Machine-learning estimates, not calculations

Crystal  Space group  Case  Method  Migration barrier [eV]
HfO₂ (hafnia)  Pca2₁  Cr interstitial migration, polar orthorhombic, q=+1  ML-predicted r²SCAN  2.34